Surrogate-model predictions

Compound	Symmetry	Case	Method	Migration barrier [eV]
polar orthorhombic HfO2	No. 29	In_i migration, q=+3	ML-r2SCAN	2.02